Approximate values from a learned model for possibly hypothetical materials (not first-principles results)

crystal, symmetry, system, theory, remark, result
amorphous Fe44Co43W13, -, -, ML-r2SCAN, a learned potential made the glass, energy of formation from the elements 0.2 eV atom⁻¹
Ca2AlSnSi2O9F, "P1, triclinic", Si-on-F antisite defect (Si(F)), ML-r2SCAN with HSE06 band edges, further charges may be stable, transition level ε(0/-1) measured from the VBM 3.9 eV
Zr2SnSe2, "I4/mmm, tetragonal", (102)-oriented surface, ML-r2SCAN, -, work function Φ 4.2 eV
Al7Ga4Ni21O48, "P42/mmc, tetragonal", -, ML-HSE06, -, estimated band-gap energy 0.6 eV